Machine-learning estimates, not calculations

| compound | theory | work of separation [J/m²] |
|---|---|---|
| orthorhombic ZrSi(010)/L12 ScRh₃(110) stack | surrogate r2SCAN+rVV10 | 4.31 |